| formula | symmetry | system | functional | remark | defect formation energy at the valence band maximum (q = 0) [eV] |
|---|---|---|---|---|---|
| hexagonal barium aluminum oxide BaAl2O4 | P6_3 | Y replacing Al, Δμ at the growth limit of lowest defect ΔHf | ML-r2SCAN with HSE06 band edges | further charges may be stable | 1.59 |
| triclinic Ba6CaNi2Sb2N4 | P-1 | Mn replacing Ni, Δμ at the growth limit of lowest defect ΔHf | ML-r2SCAN with HSE06 band edges | further charges may be stable | 1.00 |
| monoclinic Li3BO3 | P2_1/c | F replacing O, Δμ at the growth limit of lowest defect ΔHf | ML-r2SCAN with HSE06 band edges | further charges may be stable | 2.85 |
| monoclinic YSeF | P2_1/m | Mn replacing Y, Δμ at the growth limit of lowest defect ΔHf | ML-r2SCAN with HSE06 band edges | further charges may be stable | 1.27 |
| orthorhombic barium tungsten oxide Ba2WO5 | Cmc2_1 | C replacing O, Δμ at the growth limit of lowest defect ΔHf | ML-r2SCAN with HSE06 band edges | further charges may be stable | 4.20 |
| monoclinic Ag6Zn3Sn3Se4S8 | Cm | La replacing Ag, Δμ at the growth limit of lowest defect ΔHf | ML-r2SCAN with HSE06 band edges | further charges may be stable | 2.52 |
| tetragonal Zn2CdGeSe4 | I-42m | P replacing Se, Δμ at the growth limit of lowest defect ΔHf | ML-r2SCAN with HSE06 band edges | further charges may be stable | 1.09 |
| tetragonal MgGeP2 | I-42d | P vacancy, Δμ at the growth limit of lowest defect ΔHf | ML-r2SCAN+rVV10 with HSE06 band edges | further charges may be stable | 2.19 |
| MgSnO3 | R3c | Fe on Sn's site, in the growth that favours it most | ML-r2SCAN with HSE06 band edges | further charges may be stable | 1.49 |
| tetragonal BGaP2 | P-4m2 | B vacancy, Δμ at the growth limit of lowest defect ΔHf | ML-r2SCAN with HSE06 band edges | further charges may be stable | 2.90 |
| rhombohedral rubidium samarium selenide RbSmSe2 | R-3m | F replacing Se, Δμ at the growth limit of lowest defect ΔHf | ML-r2SCAN+rVV10 with HSE06 band edges | further charges may be stable | 1.25 |
| SrZn3O4 | Pmn21 | Sr on Zn's site, in the growth that favours it most | ML-r2SCAN with HSE06 band edges | further charges may be stable | 0.87 |